Surrogate-model predictions

{"compound": "MoN(11-20)/ScAl3N4(010) [wurtzite (11-20)] interface", "method": "surrogate r2SCAN+rVV10", "remark": "this method failed a lab check: work of separation", "work per unit area to separate the interface into two free surfaces [J/m2]": 2.8}